# ML estimates for known or invented materials (not simulated directly)

Calculations on Cs$_2$RbTlCl$_4$ (P2/m, no. 10) with ML-r2SCAN meta-GGA yield a bulk modulus of 15.8 GPa.
Calculations on K$_3$EuSi$_2$O$_7$ (Pmmm, no. 47) with ML-r2SCAN meta-GGA yield a bulk modulus of 69 GPa.
Calculations on Hg$_6$Zn$_{11}$SnSe$_6$S$_{12}$ (P1, no. 1) with ML-r2SCAN+rVV10 yield a bulk modulus of 62 GPa.
With ML-r2SCAN+rVV10, we obtain for K$_2$Al$_6$Sn (P-3m1, no. 164) a bulk modulus of 35.7 GPa.
With ML-DFT (PBEsol), we obtain for Sc$_3$Mn$_8$SnGe$_2$N (Cm, no. 8) a bulk modulus of 156 GPa.
Calculations on CaLa2Pt (Cmcm) with ML-r2SCAN meta-GGA yield a bulk modulus of 35.2 GPa.
With ML-r2SCAN+rVV10, we obtain for YOCl (Pnma, no. 62) a bulk modulus of 63 GPa.
With ML-r2SCAN meta-GGA, we obtain for Sr$_2$ZnPN (P2$_1$/m, no. 11) a bulk modulus of 59 GPa.
With ML-DFT-LDA, we obtain for Os$_3$PtAl$_4$ (P4/mmm, no. 123) a bulk modulus of 258 GPa.
With ML-r2SCAN meta-GGA, we obtain for Sc2Al4Se (R-3m) a bulk modulus of 78 GPa.
With ML-r2SCAN meta-GGA, we obtain for AlW$_7$Si$_{16}$ (I4/mmm, no. 139) a bulk modulus of 225 GPa.
With ML-r2SCAN meta-GGA, we obtain for Ti$_4$Fe$_3$Ga$_{16}$ (P4/mmm, no. 123) a bulk modulus of 107 GPa.